Estimated by a model fitted to DFT

According to estimated r2SCAN+rVV10, Ge3N4(10-10) (P31c) on a Rb2Te(110) (Fm-3m) substrate has a work of separation of 1.3 J/m². According to estimated r2SCAN+rVV10, Cu15Si4(110) (I-43d) on a MgAg(110) (Pm-3m) substrate has a work of separation of 2.6 J/m². At the estimated r2SCAN+rVV10 level, ZnWO4(010) with a Bi(0001) overlayer (remark: this method failed a lab check: a work of adhesion's change between two substrates) shows a work of separation of 0.3 J/m². At the estimated r2SCAN+rVV10 level, MnSb(10-11) (P63/mmc) on a LaSe(100) (Fm-3m) substrate shows a work of separation of 1.6 J/m². According to estimated r2SCAN+rVV10, K3AuO(110) (Pm-3m) on a ScF3(110) (Pm-3m) substrate has a work of separation of 0.5 J/m². According to estimated r2SCAN+rVV10, C(0001) (P63/mmc) on a ZnS(111)B (F-43m) substrate (remark: this method failed a lab check: work of separation) has a work of separation of 0.3 J/m². At the estimated r2SCAN+rVV10 level, YGe(001) (Cmcm) on a ZrTe5(010) (Cmcm) substrate shows a work of separation of 0.9 J/m². At the estimated r2SCAN+rVV10 level, V3B4(001) (Immm) on a NbP(101) (I41md) substrate shows a work of separation of 4.1 J/m². According to estimated r2SCAN+rVV10, B6O(01-12) (R-3m) on a CdP2(010) (Pna21) substrate has a work of separation of 1.6 J/m². At the estimated r2SCAN+rVV10 level, CaPtO3(010) (Cmcm) on a RbBr(100) (Fm-3m) substrate shows a work of separation of 1.1 J/m². According to estimated r2SCAN+rVV10, HfRu(110) (Pm-3m) on an YPtSb(110) (F-43m) substrate (remark: this method failed a lab check: work of separation) has a work of separation of 3.5 J/m². At the estimated r2SCAN+rVV10 level, ZnF2(110) with a Mg(0001) overlayer (remark: this method failed a lab check: a work of adhesion's change between two substrates) shows a work of separation of 1.2 J/m². At the estimated r2SCAN+rVV10 level, Pt(100) (Fm-3m) on a Sr4As2O(101) (I4/mmm) substrate (remark: this method failed a lab check: work of separation) shows a work of separation of 2.4 J/m². According to estimated r2SCAN+rVV10, TiSi2(010) (Cmcm) on a TaIrTe4(001) (Pmn21) substrate has a work of separation of 1.2 J/m². According to estimated r2SCAN+rVV10, PdSi(011) (Pnma) on an AgYTe2(101) (P-421m) substrate (remark: this method failed a lab check: work of separation) has a work of separation of 1.1 J/m². At the estimated r2SCAN+rVV10 level, Co2Si(001) (Pnma) on a TiIr3(111) (Pm-3m) substrate shows a work of separation of 4.7 J/m².